Ibam Ba2ZnSb2(110) on P21/c As2Se3(010) | ML-r²SCAN+rVV10 with HSE06 band edges | valence offset (film less substrate) 1.32 eV
Pa₂BiRb₃O₉ in P-3m1, #164 | ML-r2SCAN | formation energy -2.63 eV/atom
As₄H₃I₂ in P6₃/m, #176 | ML-r2SCAN | electronic permittivity by r2SCAN 5.56
amorphous indium tungsten aluminum zinc oxide (W/(In+W+Al+Zn) = 0.26, Al/(In+W+Al+Zn) = 0.23, Zn/(In+W+Al+Zn) = 0.08) | ML-r²SCAN with HSE06's shift (remark: a learned potential made the glass; this method failed a lab check) | predicted Tauc gap 3.91 eV
TiHfAg₂O₅ in Pm, #6 | ML-r2SCAN | formation energy -2.39 eV/atom
HoInO₃ gate dielectric on GaN | ML-r²SCAN with hybrid band edges (remark: a learned potential made the glass; this method failed a lab check; 4f levels left out) | electron barrier -0.54 eV
Ga₂O₃ (100) (C2/m)/SrMg₂Sb₂ (10-11) (P-3m1) junction | ML-r²SCAN+rVV10 with HSE06 band edges | valence offset (film less substrate) -3.98 eV
crystalline VCaC2 on amorphous ZrO2 | ML-r2SCAN (remark: a learned potential made the glass; this method failed a lab check) | effective work function 3.56 eV
Ba2ZrPoO6 in Fm-3m | ML-r2SCAN | hole mass 0.59 m_e
CaMgO₂ in R-3m, #166 | ML-r2SCAN | electronic permittivity 3.33
RbAlF₄ (001) (P4/mbm)/BaMg₂As₂ (0001) (P-3m1) junction | ML-r²SCAN+rVV10 with HSE06 band edges | valence offset (film less substrate) -4.50 eV
CdPd₁₂Y₃ in P4/mmm, #123 | ML-r2SCAN | predicted band gap 0.00 eV
Sn₁₀H₁₄O₃S₂ in P2₁, #4 | ML-HSE06 | predicted band gap 2.09 eV
K₃Sb (10-10) (P6₃/mmc) with a MgO (100) (Fm-3m) overlayer, fit 2 | ML-r²SCAN+rVV10 (remark: this method failed a lab check) | work of separation 0.20 J/m²
TlCsF₄(010) in Pbcm, #57 | ML-r2SCAN | ionization energy 7.51 eV
Bi₄Mg₅Ca in P-3m1, #164 | ML-r²SCAN+rVV10 | mean lattice thermal conductivity with one isotope of each element at 300 K by the Boltzmann equation in r2SCAN 1.39 W/(m K)
amorphous Te-Ge-Ga (16 at.% Ge and 9 at.% Ga, balance Te) | ML-r²SCAN with HSE06's shift (remark: a learned potential made the glass; this method failed a lab check) | predicted Tauc gap 0.62 eV
amorphous Ge-Ba (22 at.% Ba, balance Ge) | ML-r2SCAN (remark: a learned potential made the glass) | static dielectric constant 21.4
face-centered cubic metallic silver, dilute V impurity | ML-r2SCAN | heat of solution from its element 1.01 eV
GaAgSiS₄ in I-4, #82, Sn atom occupying a Ga lattice site | ML-r²SCAN with HSE06 band edges (remark: further charges may be stable) | transition level above valence band (0/-1) 2.18 eV
Pd₂Ge/6H-SiC (000-1) metal-semiconductor junction | ML-r²SCAN with HSE06 band edges (remark: this method failed a lab check) | electron barrier 0.94 eV
1L BiOBr supported on Cu₃Au (111) | ML-r²SCAN+rVV10 with HSE06 band edges (remark: this method failed a lab check) | electron barrier -0.33 eV
InCdPS in R3m, #160, Ge atom occupying a Cd lattice site | ML-r²SCAN+rVV10 with HSE06 band edges (remark: further charges may be stable) | transition level above valence band (+1/0) 1.25 eV
Na17YMg2Sc2S15 in Amm2 | ML-r2SCAN | mean electron effective mass 1.61 m_e